Estimates only: a machine-learned model predicted what each named method would give, and no value below is a calculation or measurement. Some random noise has been added.

In the case of the Be-on-Si substitution in the first coordination shell of the Al-on-Ge substitution in SiGe (F-43m), the pair binding energy (neutral charge states, negative if unbound) from ML-HSE06 is 0.2 eV.
For reference, the ML-HSE06 pair binding energy (energy of the isolated neutral defects minus that of the neutral pair) for Na substituting for Ge as a nearest neighbour of Ba on the Ge sublattice in germanium is 2.8 eV.
For reference, the ML-HSE06 total binding energy (energy released on assembling the neutral cluster from isolated neutral defects) for a monovacancy with four Bi substituted in its first shell in germanium is 6.33 eV.
For a pair of adjacent defects in Si comprising P occupying one Si site and one Cu atom in an interstitial position, the ML-HSE06 neutral complex binding energy is about 0.42 eV.
Property: defect-pair binding energy (all species neutral, positive for attraction); system: Pd at a site normally held by Ge and the Pt_i defect side by side in SiGe, ordered as zinc blende (the real alloy is random); ML-HSE06 value: 1.6 eV.
ML-HSE06 total binding energy (neutral cluster relative to all its separate neutral parts, positive if bound) for a single S3PV defect in germanium: 8.1 eV.
For the stepwise interstitial binding energy for an interstitial H atom added to the vacancy-centred BV cluster in germanium (remark: all defects neutral), the ML-HSE06 value is 3.09 eV.
Here the binding energy (cost of moving the two defects far apart, all species neutral) for a pair of adjacent defects in silicon comprising the Li interstitial and one H atom in an interstitial position is given by ML-HSE06 as 0.78 eV.
The association energy (energy released on pairing, with all species neutral) obtained with ML-HSE06 for the first-neighbour pair formed by the Pt interstitial and one vanadium atom in an interstitial position in silicon is 1.2 eV.
